{"compound": "In0.5625Al0.3125Ga0.125As–InxAl1−xP (x = 0.6875) heterointerface on InP(001)", "method": "ML-HSE06 with spin–orbit coupling", "predicted band gap of In0.6875Al0.3125P [eV]": 1.84}
{"compound": "ScIn4Zn5", "space_group": "P4/mmm, no. 123", "method": "ML-DFT (r2SCAN)", "reflectance at 550 nm [%]": 73.8}
{"compound": "Al3CrO6", "space_group": "R-3, no. 148", "method": "ML-r2SCAN+U", "electron effective mass in the ab plane [m_e]": 7.6}
{"compound": "YAl2Cu4Pt2", "space_group": "Pmmm, no. 47", "method": "ML-DFT (r2SCAN)", "C11 [GPa]": 213}
{"compound": "KFe4S4", "space_group": "Amm2, no. 38", "method": "ML-DFT (r2SCAN)", "μ_0M_s [T]": 0.001}
{"compound": "MnNiP2", "space_group": "P6_3/mmc, no. 194", "method": "ML-DFT (r2SCAN)", "imaginary part of the dielectric constant due to interband transitions at 1.5 eV": 24.0}
{"compound": "YPdSi(10-10) surface", "space_group": "P6_3/mmc, no. 194", "method": "ML-DFT (r2SCAN)", "direction-averaged surface stress (tensile positive) [N/m]": 0.54}
{"compound": "Zr12ZnB18IrRh3", "space_group": "Cmmm, no. 65", "method": "ML-DFT (r2SCAN)", "imaginary part of the dielectric constant due to interband transitions at 1.25 eV": 30.4}
{"compound": "Ga3CrO6", "space_group": "Pc, no. 7", "method": "ML-r2SCAN+U", "vibrational free energy at 1000 K [meV atom⁻¹]": -170}
{"compound": "AlxGa1−xSb (x = 0.3125)–AlAs1−xSbx (x = 0.5625) heterointerface on GaAs(001)", "method": "ML-HSE06 with spin–orbit coupling", "predicted band gap of Al0.3125Ga0.6875Sb [eV]": 0.57}
{"compound": "Ra3Ga3N5", "space_group": "C2/c, no. 15", "method": "ML-r2SCAN shifted to the HSE06 gap", "Δn(589 nm)": 0.096}
{"compound": "VMo3S8", "space_group": "P3m1, no. 156", "method": "ML-DFT (r2SCAN)", "reflectance at 633 nm [%]": 38.9}